Surrogate-model predictions

Ti3O(0001) [P-31c]/NdMg2(111) [Fd-3m] interface by estimated r²SCAN+rVV10 => work of separation per unit area 2.78 J m-2
PtGe2(101) [Pnnm]/Rh(110) [Fm-3m] interface by estimated r²SCAN+rVV10 => work of separation per unit area 3.64 J m-2
As2O5(101) [P2_12_12_1]/SrAu2O4(110) [I4_1/a] interface by estimated r²SCAN+rVV10 => work of separation per unit area 1.45 J m-2
ZrRh3(110) [Pm-3m]/La2O3(110) [Ia-3] interface by estimated r²SCAN+rVV10 (remark: this method failed a lab check: work of separation) => work of separation per unit area 2.27 J m-2
TiN(110)–Ce(001) interface by estimated r²SCAN+rVV10 (remark: this method has passed no lab check, and failed one on pairs that react) => interface separation energy 3.43 J m-2
MgTiO3(10−14)–Ta(110) interface by estimated r²SCAN+rVV10 (remark: this method failed a lab check: a work of adhesion's change between two substrates) => interface separation energy 1.98 J m-2
YB2(11-20) [P6/mmm]/Hf5Te4(110) [I4/m] interface by estimated r²SCAN+rVV10 => work of separation per unit area 1.72 J m-2
Rh(100) [Fm-3m]/Pt2Si(112) [I4/mmm] interface by estimated r²SCAN+rVV10 => work of separation per unit area 4.1 J m-2